Crystal, Method, Remark, Result
"junction between AlxGa1−xAs (x = 0.4375) and GaAs1−xPx (x = 0.4375), strained to GaAs (001)", ML-HSE06 + SOC, this method failed a lab check, valence-band offset (Al0.4375Ga0.5625As minus GaAs0.5625P0.4375) -0.1 eV
"junction between In0.1875Al0.125Ga0.6875As0.625P0.375 and In0.375Ga0.625As0.625P0.375, strained to AlAs0.75P0.25 (001)", ML-HSE06 + SOC, this method failed a lab check, valence-band offset (In0.1875Al0.125Ga0.6875As0.625P0.375 minus In0.375Ga0.625As0.625P0.375) -0.2 eV
"junction between In0.0625Al0.9375As0.8125P0.1875 and Hg0.5Zn0.4375Cd0.0625S, strained to Al0.9375Ga0.0625As (001)", ML-HSE06 + SOC, this method failed a lab check, valence-band offset (In0.0625Al0.9375As0.8125P0.1875 minus Hg0.5Zn0.4375Cd0.0625S) 0.5 eV
"junction between ZnSe and In0.5Al0.5As0.5Sb0.5, strained to InP (001)", ML-HSE06 + SOC, this method failed a lab check, valence-band offset (ZnSe minus In0.5Al0.5As0.5Sb0.5) -1.1 eV
In0.5Al0.5As/MgS0.3125Se0.6875 on InP(001), ML-HSE06 + SOC, this method failed a lab check, valence-band offset (In0.5Al0.5As minus MgS0.3125Se0.6875) 1.7 eV
"junction between InxGa1−xAs (x = 0.125) and CdxMg1−xSe (x = 0.3125), strained to GaAs (001)", ML-HSE06 + SOC, this method failed a lab check, valence-band offset (In0.125Ga0.875As minus Cd0.3125Mg0.6875Se) 1.4 eV
"junction between AlAs1−xPx (x = 0.0625) and InxAl1−xAs (x = 0.75), strained to Ge (110)", ML-HSE06 + SOC, this method failed a lab check, valence-band offset (AlAs0.9375P0.0625 minus In0.75Al0.25As) -0.8 eV
Hg0.1875Mg0.8125Se/Ge on Si(001), ML-HSE06 + SOC, this method failed a lab check, valence-band offset (Hg0.1875Mg0.8125Se minus Ge) -1.7 eV
"junction between InxAl1−xAs (x = 0.75) and InxAl1−xAs (x = 0.5625), strained to InAs0.25P0.75 (001)", ML-HSE06 + SOC, this method failed a lab check, valence-band offset (In0.75Al0.25As minus In0.5625Al0.4375As) 0.1 eV
"junction between CdxMg1−xTe (x = 0.3125) and CdTe, strained to CdTe (001)", ML-HSE06 + SOC, this method failed a lab check, valence-band offset (Cd0.3125Mg0.6875Te minus CdTe) -0.4 eV
Ge/GaSb on GaSb(001), ML-HSE06 + SOC, this method failed a lab check, valence-band offset (Ge minus GaSb) 0.2 eV
"junction between In0.3125Al0.5625Ga0.125As and InxAl1−xAs (x = 0.5), strained to In0.8125Ga0.1875As (001)", ML-HSE06 + SOC, this method failed a lab check, valence-band offset (In0.3125Al0.5625Ga0.125As minus In0.5Al0.5As) 0.1 eV
InAs0.0625P0.9375/GaSb on In0.49Ga0.51As(001), ML-HSE06 + SOC, this method failed a lab check, valence-band offset (InAs0.0625P0.9375 minus GaSb) -1.2 eV
"junction between InxGa1−xAs (x = 0.5625) and GaAs, strained to AlP (001)", ML-HSE06 + SOC, this method failed a lab check, valence-band offset (In0.5625Ga0.4375As minus GaAs) 0.2 eV
"junction between In0.1875Al0.125Ga0.6875As0.875Sb0.125 and InxAl1−xP (x = 0.5625), strained to GaAs (001)", ML-HSE06 + SOC, this method failed a lab check, valence-band offset (In0.1875Al0.125Ga0.6875As0.875Sb0.125 minus In0.5625Al0.4375P) 0.9 eV
"junction between GaAs1−xPx (x = 0.6875) and In0.4375Ga0.5625As0.75Sb0.25, strained to InAs (001)", ML-HSE06 + SOC, this method failed a lab check, valence-band offset (GaAs0.3125P0.6875 minus In0.4375Ga0.5625As0.75Sb0.25) -0.1 eV